## Sr(0001) (P6$_3$/mmc)/BaMoO$_4$(112) (I4$_1$/a) contact, lattice match 2
ML-r2SCAN+rVV10 with HSE06 band edges results
remark: this method failed a lab check
n-SBH: 0.43 eV

## NiSi/c-BN(001) interface
ML-DFT (r2SCAN) results
interfacial energy: 3.89 J/m^2